Surrogate-model predictions for materials that may not exist:

ML-r²SCAN+U run on Ba2AlCoO5 (barium aluminum cobalt oxide) [P21/c] finished: average electron effective mass = 34 m_0
ML-r²SCAN+rVV10 run on KSi3P2 [C2/m] finished: average electron effective mass = 0.45 m_0
ML-r²SCAN+rVV10 run on MgHgCd2S4 (magnesium mercury cadmium sulfide) [I-42m] finished: average electron effective mass = 0.190 m_0
ML-r2SCAN run on Sr2Ca2Sc5Al3O16 [P21/c] finished: average electron effective mass = 2.06 m_0
ML-r2SCAN run on BaPO3 [P1] finished: average electron effective mass = 1.38 m_0
ML-r²SCAN+U+rVV10 run on MnGaAuI6N [P213] finished: average electron effective mass = 2.49 m_0
ML-r²SCAN+rVV10 run on Rb2K2NpSe4 (rubidium potassium neptunium selenide) [C2/m] finished: average electron effective mass = 9.2 m_0
ML-r²SCAN+rVV10 run on TlTbCl4 [C2/c] finished: average electron effective mass = 1.53 m_0
ML-r²SCAN+rVV10 run on Ca2(O2)Cl3 [C2/m] finished: average electron effective mass = 24.4 m_0
ML-r2SCAN run on Ca3SnGe2(BO3)6 [P-1] finished: average electron effective mass = 0.70 m_0
ML-r²SCAN+rVV10 run on Ra2InAsO [R-3] finished: average electron effective mass = 0.39 m_0
ML-r²SCAN+rVV10 run on Gd2BiSe2I5 [Pmmn] finished: average electron effective mass = 2.20 m_0